Estimates for ideal, clean interfaces

According to surrogate r²SCAN+rVV10, orthorhombic Pd3B(001) deposited on rhombohedral BiAlO3(11-20) (remark: this method failed a lab check: work of separation) has a work of separation (WoS) of 2.1 J/m^2.